Rough figures, taken from calculations and perturbed at random

Compound  System  Theory  Complex binding energy for Ba_Hf′′ + Si_Hf^{×} → (Ba_Hf–Si_Hf)′′ (positive means attraction) [eV]
m-HfO2  (Si_Hf + Ba_Hf) complex  approximate HSE06  1.05